an ML model of a dielectric-dependent hybrid + SOC gives the junction between NaSbO₃ and PbGeO₃ grown on LaAl₀.₅Ga₀.₅O₃(001) (remark: this method failed a lab check) a conduction-band offset (PbGeO₃ minus NaSbO₃) of -1.11 eV.

ML-r²SCAN gives CoWBi2 in Fm-3m a bulk modulus B of 62 GPa.

ML-r²SCAN+U gives AlFeF₆ in P-31c, no. 163 (remark: without LO-TO splitting) a highest-frequency Γ mode without LO–TO splitting of 697 cm-1.

ML-r²SCAN predicts that the interface between VPt₃ and O-terminated diamond(001) has an interfacial energy of -1.63 J/m^2.

ML-HSE06 on a learned potential's paths gives Sc migration by the interstitial mechanism in BiScS3 in R3c (charge: 3, path: the easiest) a barrier height for migration of 1.78 eV.

ML-r²SCAN predicts that the crystalline Zr₃TiN₄/amorphous ZrO₂ interface (remark: a learned potential made the glass) has a work of adhesion Wad for rigid separation of 2.50 J/m^2.

ML-HSE predicts that CsReO4 in I41/acd has an estimated electronic band gap of 5.88 eV.

ML-r²SCAN gives Ag₂Cu₃In₃MgCa₂ in Pmc2₁, no. 26 a rigidity modulus of 24.6 GPa.

ML-r²SCAN+rVV10 predicts that the NiTe₂/ML WS₂ junction has a work of adhesion W_adh for rigid separation of 0.29 J/m^2.

ML-r²SCAN with HSE06 band edges gives Li_Mg in ordered Mg₀.₇₅Hg₀.₂₅S in P-43m, no. 215 (in the growth that favours it most) (remark: further charges may be stable) a midgap formation energy of 0.46 eV.

ML-r²SCAN+rVV10 predicts that Sn₃Cd₃TiLi₂F₂₄ in P2₁/m, no. 11 has an estimated electronic band gap of 4.47 eV.

ML-r²SCAN gives Pt₉La₂Sr in R-3m, no. 166 a bulk resistivity at room temperature of 56 μΩ-cm.

ML-r²SCAN gives HfAlYOxNy glass (Hf:Al:Y = 58:30:12, O:N = 46:54) (remark: a learned potential made the glass) a static relative permittivity of 20.0.

ML-r²SCAN and HSE06 gives NiC₄N₆ in P4₂/mnm, no. 136 a high-frequency dielectric constant ε∞ of 2.76.

ML-HSE gives Cu₃Cd₂Ba₈K₂H₂₅ in F222, no. 22 an estimated electronic band gap of 2.63 eV.

ML-r²SCAN with HSE06 band edges gives N on O's site in NiTa2O6 in C2 (in the growth that favours it most) (remark: further charges may be stable) a midgap formation energy of 2.38 eV.